# Surrogate-model predictions for possibly hypothetical materials (not first-principles results)

Calculations on ZrSi on O-terminated diamond(111) with ML-r2SCAN with HSE06 band edges (remark: this method failed a lab check) yield a Schottky barrier height for electrons of 3.5 eV. With ML-r2SCAN with HSE06 band edges, we obtain for PdSb in contact with 6H-SiC (0001) (remark: this method failed a lab check) a Schottky barrier height for electrons of 1.2 eV. Calculations on Y3Ge5 in contact with AlN (10-10) with ML-r2SCAN with HSE06 band edges (remark: this method failed a lab check) yield a Schottky barrier height for electrons of 2.4 eV. With ML-r2SCAN with HSE06 band edges, we obtain for NbRh on BAs(001) (remark: this method failed a lab check) a Schottky barrier height for electrons of 1.3 eV. With ML-r2SCAN with HSE06 band edges, we obtain for LaSe in contact with 6H-SiC (0001) (remark: this method failed a lab check) a Schottky barrier height for electrons of 0.7 eV. Calculations on PtAl2 on Si(111), with segregated La with ML-r2SCAN with HSE06 band edges (remark: this method failed a lab check) yield a Schottky barrier height for electrons of 0.5 eV. With ML-r2SCAN with HSE06 band edges, we obtain for TiIr in contact with H-terminated diamond (111) (remark: this method failed a lab check) a Schottky barrier height for electrons of 4.5 eV. Calculations on TiNi3 in contact with CdS (10-10) with ML-r2SCAN with HSE06 band edges (remark: this method failed a lab check) yield a Schottky barrier height for electrons of 0.2 eV. With ML-r2SCAN with HSE06 band edges, we obtain for Pd5B2 in contact with 3C-SiC (110) (remark: this method failed a lab check) a Schottky barrier height for electrons of 0.5 eV. With ML-r2SCAN with HSE06 band edges, we obtain for Pd5B2 in contact with Si (001), with Bi segregation (remark: this method failed a lab check) a Schottky barrier height for electrons of 0.5 eV. Calculations on Rh on ZnO(000-1) with ML-r2SCAN with HSE06 band edges (remark: this method failed a lab check) yield a Schottky barrier height for electrons of 0.2 eV. Calculations on Hf2Pd on 6H-SiC(000-1) with ML-r2SCAN with HSE06 band edges (remark: this method failed a lab check) yield a Schottky barrier height for electrons of 0.8 eV. With ML-r2SCAN with HSE06 band edges, we obtain for VSb2 in contact with SiGe (110) (remark: this method failed a lab check) a Schottky barrier height for electrons of 0.7 eV. Calculations on Ti3Au on β-Ga2O3(100) with ML-r2SCAN with HSE06 band edges (remark: this method failed a lab check) yield a Schottky barrier height for electrons of 0.0 eV. With ML-r2SCAN with HSE06 band edges, we obtain for Nb3Sn in contact with diamond (111) (remark: this method failed a lab check) a Schottky barrier height for electrons of 4.0 eV. With ML-r2SCAN with HSE06 band edges, we obtain for Sc3In in contact with Si (001), with Cl segregation (remark: this method failed a lab check) a Schottky barrier height for electrons of 0.2 eV. Calculations on Cr3Si in contact with 4H-SiC (000-1) with ML-r2SCAN with HSE06 band edges (remark: this method failed a lab check) yield a Schottky barrier height for electrons of 1.3 eV. Calculations on YIn in contact with InP (001) with ML-r2SCAN with HSE06 band edges (remark: this method failed a lab check) yield a Schottky barrier height for electrons of 0.0 eV. Calculations on TaNi2Ga in contact with Si (001) with ML-r2SCAN with HSE06 band edges (remark: this method failed a lab check) yield a Schottky barrier height for electrons of 0.5 eV. Calculations on RuB2 in contact with AlP (001) with ML-r2SCAN with HSE06 band edges (remark: this method failed a lab check) yield a Schottky barrier height for electrons of 0.7 eV. With ML-r2SCAN with HSE06 band edges, we obtain for α-FeSi2 in contact with ZnO (000-1) (remark: this method failed a lab check) a Schottky barrier height for electrons of 0.0 eV. With ML-r2SCAN with HSE06 band edges, we obtain for PtZn in contact with Si (111) (remark: this method failed a lab check) a Schottky barrier height for electrons of 0.7 eV. Calculations on V3Pt in contact with AlGaN2 (10-10) with ML-r2SCAN with HSE06 band edges (remark: this method failed a lab check) yield a Schottky barrier height for electrons of 1.7 eV. With ML-r2SCAN with HSE06 band edges, we obtain for Pd3B in contact with GaAs (001) (remark: this method failed a lab check) a Schottky barrier height for electrons of 0.7 eV. Calculations on W2B in contact with Si (001) with ML-r2SCAN with HSE06 band edges (remark: this method failed a lab check) yield a Schottky barrier height for electrons of 0.5 eV. Calculations on MoSi2 in contact with AlGaN2 (10-10) with ML-r2SCAN with HSE06 band edges (remark: this method failed a lab check) yield a Schottky barrier height for electrons of 1.5 eV. With ML-r2SCAN with HSE06 band edges, we obtain for TaPd3 on β-Ga2O3(001) (remark: this method failed a lab check) a Schottky barrier height for electrons of 0.4 eV. With ML-r2SCAN with HSE06 band edges, we obtain for ScPd2Ga in contact with Ga2AsP (001) (remark: this method failed a lab check) a Schottky barrier height for electrons of 0.9 eV. With ML-r2SCAN with HSE06 band edges, we obtain for Cr3Ga in contact with Ge (110) (remark: this method failed a lab check) a Schottky barrier height for electrons of 0.5 eV. With ML-r2SCAN with HSE06 band edges, we obtain for Y3Au2 on 4H-SiC(000-1) (remark: this method failed a lab check) a Schottky barrier height for electrons of 1.7 eV. Calculations on ScPd2Ga on GaSb(001) with ML-r2SCAN with HSE06 band edges (remark: this method failed a lab check) yield a Schottky barrier height for electrons of 0.2 eV. Calculations on Pd in contact with O-terminated diamond (001) with ML-r2SCAN with HSE06 band edges (remark: this method failed a lab check) yield a Schottky barrier height for electrons of 2.4 eV.